ML estimates:

| compound | space group | functional | single-crystal elastic constant C66 [GPa] |
|---|---|---|---|
| monoclinic Rh2Ca3As4 | C2/m | ML-DFT-r2SCAN | 32.4 |
| tetragonal Ti2Ir2Sb2GaAl | P-4m2 | ML-DFT-r2SCAN | 47.2 |
| Sc4CPS2 | P2/m | ML-DFT-r2SCAN | 85.5 |
| Y2Cu2O2SeS | P4mm | ML-DFT-r2SCAN | 51.8 |
| tetragonal Ba3La2NiP16Rh9 | P-4m2 | ML-DFT-r2SCAN | 54.5 |
| tetragonal Ga2Pt2Eu | I4/mmm | ML-DFT-r2SCAN | 18.8 |
| orthorhombic Zr2Fe2Dy | Imm2 | ML-DFT-r2SCAN | 37.5 |
| PrAg2Si2 | I4/mmm | ML-DFT-r2SCAN | 53.6 |
| monoclinic Ru2Ni2Zn2VO10 | C2/m | ML-r2SCAN+U | 54.4 |
| tetragonal Sn5RhU | P4/mmm | ML-DFT-r2SCAN | 37.0 |
| monoclinic Cu2CdSr3Na6F18 | P2_1/c | ML-DFT-r2SCAN | 25.9 |
| monoclinic C7H4AgNaO2S2 | P2_1/c | ML-r2SCAN+rVV10 | 7.5 |
| tetragonal Ga3Rh4Y | P4/mmm | ML-DFT-r2SCAN | 79.6 |
| Zr2Zn16Cu3Ru | Pmm2 | ML-DFT-r2SCAN | 58.1 |
| triclinic MnAsP2O11 | P-1 | ML-r2SCAN+U | 33.8 |
| Sr3As3Y8 | Immm | ML-DFT-r2SCAN | 27.1 |